These calculated values have been blurred a little, so none is exact

monoclinic HfO2 (space group P21/c), Nb on Hf's site next to S on O's site by approximate DFT-HSE06 (remark: a level of Nb_Hf–S_O may be missing) -> binding energy (positive if they attract) (Nb_Hf(+1) + S_O(+2) → Nb_Hf–S_O(+3)) -0.53 eV